Estimates, from a fitted model

ML-estimated ionization potential [electron volts]:
TeCl2 | 6.6
AgHgC3O3N3 | 7.2
NaCdSb | 4.1
Mg2Cu3Cl2O4 | 6.7
CsK1.98Na0.02Sb (cesium potassium sodium antimonide) | 2.0
Zr2IrSe6 (zirconium iridium selenide) | 5.7
SrHg(SCN)4 | 7.3
PF3 | 9.2
Na0.95Zn0.05Ge1.95Ga0.05N3 | 5.6
ScO3 (scandium oxide) | 6.8
Rb2HfI6 | 6.1
CLi6NSnBr3 | 5.1
LiK2Sb (lithium potassium antimonide) | 2.9
K4SnBr6 (potassium tin bromide) | 5.9
FeHg(SeCN)4 | 6.3
H4AuC2Sb2N3 | 6.0